Machine-learning estimates, not calculations

With estimated HSE06, we obtain for Si on C's site next to a vacancy of Si in 4H-SiC a binding energy (positive if they attract) (between neutral defects) of 2.62 eV. Calculations on a Mg_Hf substitution beside Lu at a Hf site in monoclinic HfO2 with ML-HSE06 yield a binding energy (positive if they attract) (Fermi level at mid-gap) of -0.33 eV.